It is known that Cr3InP9BrO28 has an ML-estimated formation enthalpy of -2.40 eV/atom.
It is known that Sm2Ti3Tl2O7 has an ML-estimated formation enthalpy of -2.80 eV/atom.
It is known that BiP has an ML-estimated formation enthalpy of -0.07 eV/atom.
It is known that the Cs-In compound CsIn has an ML-estimated formation enthalpy of -0.39 eV/atom.
It is known that calcium neodymium bromide (CaNdBr5) has an ML-estimated formation enthalpy of -2.29 eV/atom.
It is known that platinum boride (Pt6B11) has an ML-estimated formation enthalpy of 0.12 eV/atom.
It is known that the Ta-Ti-Pt compound Ta2TiPt has an ML-estimated formation enthalpy of -0.58 eV/atom.
It is known that nickel telluride (Ni2Te3) has an ML-estimated formation enthalpy of -0.26 eV/atom.
It is known that HfSi0.3Ta2.7 has an ML-estimated formation enthalpy of -0.19 eV/atom.
It is known that Hf0.94Ti0.06C has an ML-estimated formation enthalpy of -1.07 eV/atom.
It is known that CuF (copper(I) fluoride) has an ML-estimated formation enthalpy of -1.18 eV/atom.
It is known that CrPMn2 has an ML-estimated formation enthalpy of -0.46 eV/atom.